Machine-learning estimates

K₂Hg₃F₈ (C2/m); ML-r2SCAN shifted to the HSE06 gap; direct absorption onset at α = 10 μm⁻¹ 5.62 eV
Ba₂Zn₂As₃ (C2/m); ML-r2SCAN+rVV10 shifted to the HSE06 gap; direct absorption onset at α = 10 μm⁻¹ 1.84 eV
PrScO3 (Pnma); ML-r2SCAN shifted to the HSE06 gap; direct absorption onset at α = 10 μm⁻¹ 6.45 eV
Na₂CaTeBr₆ (R3); ML-r2SCAN+U+rVV10 shifted to the HSE06 gap; direct absorption onset at α = 10 μm⁻¹ 3.43 eV
Ca₂Al₅F₁₉ (C2/m); ML-r2SCAN shifted to the HSE06 gap; direct absorption onset at α = 10 μm⁻¹ 10.62 eV
NaAl5Ti2O12 (Pbam); ML-r2SCAN shifted to the HSE06 gap; direct absorption onset at α = 10 μm⁻¹ 5.08 eV
KRbSnF₆ (P3̄m1); ML-r2SCAN shifted to the HSE06 gap; direct absorption onset at α = 10 μm⁻¹ 8.76 eV
AgTbS₂ (R3̄); ML-r2SCAN shifted to the HSE06 gap; direct absorption onset at α = 10 μm⁻¹ 3.49 eV
Hf7TiGe8AsP7O48 (P21); ML-r2SCAN+U shifted to the HSE06 gap; direct absorption onset at α = 10 μm⁻¹ 5.57 eV
(C₆H₁₀O₄N₂)Br₂ (P1); ML-r2SCAN+rVV10 shifted to the HSE06 gap; direct absorption onset at α = 10 μm⁻¹ 4.97 eV
CsGe (P4̄3n); ML-r2SCAN shifted to the HSE06 gap; direct absorption onset at α = 10 μm⁻¹ 2.16 eV
Tl₂ZnSiSe₄ (I4̄2m); ML-r2SCAN+rVV10 shifted to the HSE06 gap; direct absorption onset at α = 10 μm⁻¹ 2.68 eV
Fr₂HfF₆ (P3̄m1); ML-r2SCAN shifted to the HSE06 gap; direct absorption onset at α = 10 μm⁻¹ 9.58 eV
K₈OBr₃F₃ (R3̄m); ML-r2SCAN+rVV10 shifted to the HSE06 gap; direct absorption onset at α = 10 μm⁻¹ 5.63 eV
LaY₅N₆ (C2/m); ML-r2SCAN shifted to the HSE06 gap; direct absorption onset at α = 10 μm⁻¹ 1.71 eV
C₂₂H₁₆Be₃N₃₀S₆ (P1̄); ML-r2SCAN+rVV10 shifted to the HSE06 gap; direct absorption onset at α = 10 μm⁻¹ 3.76 eV